| Formula | Space group | Theory | Interband contribution to ε_2 at 1.25 eV |
|---|---|---|---|
| Y₅GeS₅ | Imma | ML-r2SCAN+rVV10 | 2.2 |
| Ca₂Pd₄GaGe₃ | P-4m2 | ML-r2SCAN meta-GGA | 24 |